A fitted model's guesses:

MoOF3 (space group P4_2/mnm, No. 136) / ML-r2SCAN+U+rVV10 and HSE06 / static dielectric constant 10.2
MgHfWO6 (space group R3, No. 146) / ML-r2SCAN / static dielectric constant 25.1
NaSbN2 (space group I-42d, No. 122) / ML-r2SCAN / static dielectric constant 9.5
Cd2Ge6As3P9 (space group R-3) / ML-r2SCANh / static dielectric constant 12.6
SrPt2S4 (space group P2_1/m, No. 11) / ML-r2SCAN / static dielectric constant 15.6
Ca2LaGa3ZrGe2O14 (space group C2, No. 5) / ML-HSE06 / static dielectric constant 19.4
La2MgFeO6 (space group R-3) / ML-r2SCAN+U and HSE06 / static dielectric constant 30.2
RbLiPbS2 (space group C2/m, No. 12) / ML-r2SCAN and r2SCAN+rVV10 / static dielectric constant 11.0